Machine-learning estimates, not calculations

We ran ML-r2SCAN+rVV10 on the Pm$\bar{3}$m ScRh$_{3}$(100)/P4/mmm CoPt(001) interface and found that its work of separation is 5.63 J/m². When the P6/mmm SrPd$_{5}$(10$\bar{1}$0)/Pm$\bar{3}$m ThRh$_{3}$(110) interface is calculated with ML-r2SCAN+rVV10, the work of separation is 3.8 J/m².